Surrogate-model predictions for possibly hypothetical materials (not simulated directly)

Ba$_2$YOs$_6$Al in R$\bar{3}$m | ML-r2SCAN meta-GGA | R at λ = 450 nm: 51.0 %
Zr2Mo6P3Pd5 in P-1 | ML-r2SCAN meta-GGA | R at λ = 450 nm: 55.2 %
TaZr$_2$W in F$\bar{4}$3m | ML-r2SCAN meta-GGA | R at λ = 450 nm: 49.7 %
PuSb$_3$ in P6$_3$/mmc | ML-r2SCAN meta-GGA | R at λ = 450 nm: 57.7 %
La$_3$Ni$_2$Al$_3$ in Cmcm | ML-r2SCAN meta-GGA | R at λ = 450 nm: 55.8 %
Mg$_5$ZnIn$_2$Cd$_2$ in P4/mbm | ML-r2SCAN meta-GGA | R at λ = 450 nm: 83.5 %
Sc6OsSb2 in P-62m | ML-r2SCAN meta-GGA | R at λ = 450 nm: 41.4 %
Y5GaTe4 in C2/m | ML-r2SCAN+rVV10 | R at λ = 450 nm: 27.0 %
Sc$_2$CoIr in P4/mmm | ML-r2SCAN meta-GGA | R at λ = 450 nm: 43.5 %
ZrCrMg$_4$ in F$\bar{4}$3m | ML-r2SCAN meta-GGA | R at λ = 450 nm: 58.7 %
Li$_3$MgGa$_2$ in P6$_3$/mmc | ML-r2SCAN meta-GGA | R at λ = 450 nm: 61.4 %
TaMn$_4$Al in I4/mmm | ML-r2SCAN meta-GGA | R at λ = 450 nm: 54.9 %
Sc$_3$HfSn$_2$ in C2/c | ML-r2SCAN meta-GGA | R at λ = 450 nm: 46.4 %
Pd2MgAlTe4 in I-42m | ML-r2SCAN+rVV10 | R at λ = 450 nm: 25.2 %
Rb5AcCu5F19 in P-6m2 | ML-r2SCAN meta-GGA | R at λ = 450 nm: 5.0 %
Mg$_4$Pt$_2$Ga$_5$ in P2/m | ML-r2SCAN meta-GGA | R at λ = 450 nm: 70.8 %
AlMo in P21/m | ML-r2SCAN meta-GGA | R at λ = 450 nm: 51.9 %
Y$_4$ZnGa$_6$P$_2$Se$_6$ in R3m | ML-r2SCAN meta-GGA | R at λ = 450 nm: 37.8 %
La$_2$CoGa$_4$Sn$_2$ in I4/mmm | ML-r2SCAN meta-GGA | R at λ = 450 nm: 56.2 %
SeRhAuZn in P2$_1$/m | ML-r2SCAN meta-GGA | R at λ = 450 nm: 45.6 %
Sr$_4$Li$_3$Zn$_8$Co$_3$Cu$_2$ in P1 | ML-r2SCAN meta-GGA | R at λ = 450 nm: 56.7 %
Ba$_2$PtAuSb$_2$ in P$\bar{6}$m2 | ML-r2SCAN meta-GGA | R at λ = 450 nm: 32.8 %
In$_5$Ni$_2$Ir$_2$Rh$_2$ in R$\bar{3}$m | ML-r2SCAN meta-GGA | R at λ = 450 nm: 42.6 %
Mn$_{23}$B$_3$C$_3$ in R3m | ML-r2SCAN meta-GGA | R at λ = 450 nm: 50.3 %